Estimates, from a fitted model

Columns: ML-estimated Debye temperature [K]; ML-estimated thermal conductivity κ [W/(m K)]
SmBiSSeO | 217 1.23
Tb$_{0.2}$Y$_{0.8}$ | 211 10.0
P4/nmm Ca2SO | 443 9.0
YNi$_{2.9}$Fe$_{0.1}$Si$_2$ | 466 13.9
Cr$_{0.1}$Mo$_{0.9}$ | 452 107
F6K2.95Rb0.05Sc | 338 1.96
K$_3$VSe$_4$ | 159 0.87
Pb$_2$W$_3$(PO)$_2$ | 239 5.5
Sb3Rh0.2Pt0.8 | 236 2.35
YbCu$_{6.4}$Al$_{5.6}$ | 397 42.6
CaCu$_2$Sb$_2$ | 234 23.7
LaOs2P2 | 324 10.5
La$_7$Co$_3$ | 155 0.83
Gd(RuB)$_2$ | 358 21.3
Mg$_2$SrP$_2$ | 424 6.9
RuB2O4 | 746 16.4
K$_3$Pr(AsS$_4$)$_2$ | 201 0.88
Mn$_{3.5}$Sn$_{0.5}$ | 360 5.8
Ca$_2$Ti$_2$Sb$_2$OF$_2$ | 284 1.74
Sc$_2$Bi$_2$O$_7$ | 398 2.02
Sr$_3$Zn$_2$Fe$_4$As$_3$O$_5$ | 302 2.82
Sr3Zn0.5Cd0.5PtO6 | 385 1.40
LaGe$_2$Pt | 281 15.1
TiNb2Zn | 301 20.5